{"formula": "HfTi₂N₃", "sg": "Pnma", "case": "(011) slab", "xc": "ML-r2SCAN", "surface energy γ [J/m^2]": 2.0}
{"formula": "K₅P₃O₁₀", "sg": "C2/c", "xc": "ML-r2SCAN", "E_f [eV atom⁻¹]": -2.5}